This document contains no calculations or measurements, only machine-learned estimates of what each named method would give. Some random noise has been added.

Within the surrogate r²SCAN approximation, the interfacial work of separation (both surfaces relaxed, impurity retained by the one that binds it more strongly) for the rhenium(0001)/wurtzite-type aluminum nitride (112̄0) junction incorporating fluorine at 5.0 atoms per nm² (remark: not checked against measurements) takes the value 1.9 J/m2.
The relaxed separation work (lower of the values for leaving the impurity on the film or on the substrate) that surrogate r²SCAN+rVV10 assigns to the platinum(111)-on-alumina(0001) (corundum type) interface carrying 0.23 ML of nitrogen (remark: this method failed a lab check: a work of adhesion's change between two substrates) is 1.09 J/m2.
According to surrogate r²SCAN+rVV10, the relaxed work of separation (cost per unit area of detaching the film, with the impurity on the more favourable face) for the interface between iridium(001) and scheelite-type YLF(112) containing silicon at a coverage of 1/4 ML (remark: this method failed a lab check: a work of adhesion's change between two substrates) equals about 0.5 J/m2.
If you need the work of separation (relaxed separated slabs minus the joined interface, per unit area, with the impurity on its preferred side) for Pt₃Sn(111)/litharge-type lead(II) oxide (001) with 3.2e14 atoms/cm² of nitrogen between film and substrate (remark: this method failed a lab check: a work of adhesion's change between two substrates), surrogate r²SCAN+rVV10 gives about 0.6 J/m2.
For a system consisting of a film of lead(001) on calcium hexaboride-type lanthanum hexaboride (111) with 1.3e15 atoms/cm² of sulfur at the interface (remark: this method has passed no lab check, and failed one on pairs that react), the surrogate r²SCAN+rVV10 relaxed work of separation is about 0.76 J/m2.
We consider a film of palladium(111) on zirconia(101) (tetragonal zirconia type) with sulfur at a coverage of 3/4 ML at the interface (remark: not checked against measurements), for which the surrogate r²SCAN relaxed separation work is about 0.3 J/m2.
Result for rutile-type iridium oxide (100) coated with gold(001), with 1.1e15 atoms/cm² of chlorine at the boundary (remark: this method has passed no lab check, and failed one on pairs that react), surrogate r²SCAN+rVV10 level, interfacial work of separation (both surfaces relaxed, impurity retained by the one that binds it more strongly): about 2.1 J/m2.
For a system consisting of the nickel monoaluminide (110)/Si-terminated FeSi-type cobalt monosilicide (111) stack with 6.8e14 hydrogen atoms per square centimetre between the layers (remark: not checked against measurements), the surrogate r²SCAN impurity-modified work of separation is 1.9 J/m2.
